Surrogate-model predictions

Calculations on a Mn–Mn defect pair (Mn_i–Mn_In) in indium phosphide InP with ML-HSE06 (remark: shallow levels aren't counted) yield an acceptor ionization energy (-1/0) of 1.26 eV.

Calculations on a Na–Cr defect pair (Na_i–Cr_i) in gallium arsenide GaAs with ML-predicted HSE06 (remark: shallow levels aren't counted) yield a (+1/+2) CTL above the VBM of 0.62 eV.

Calculations on a Na–Li defect pair (Na_i–Li_i) in monoclinic HfO2 with ML-HSE06 (remark: shallow levels aren't counted) yield a (0/+2) CTL above the VBM of 5.06 eV.

With ML-predicted HSE06, we obtain for a H–Be defect pair (H_i–Be_i) in beta-Si3N4 in P6_3/m (remark: shallow levels aren't counted) a (-1/+1) CTL above the VBM of 4.48 eV.

Calculations on an In–Cd defect pair (In_Mg–Cd_Mg) in magnesium oxide MgO with ML-predicted HSE06 (remark: shallow levels aren't counted) yield a (+1/+2) CTL above the VBM of 0.54 eV.

With surrogate HSE06, we obtain for Ta on Al's site next to interstitial Co in alpha-Al2O3 in R-3c (remark: shallow levels aren't counted) a (+1/+2) CTL above the VBM of 5.07 eV.

With ML-HSE06, we obtain for C on O's site next to Mo on Ga's site in β-Ga2O3 in C2/m (remark: shallow levels aren't counted) a (+6/+7) CTL above the VBM of 0.72 eV.

With ML-predicted HSE06, we obtain for N on Se's site next to interstitial Ni in 2H-WSe2 in P63/mmc (remark: shallow levels aren't counted) an acceptor ionization energy (-1/0) of 1.21 eV.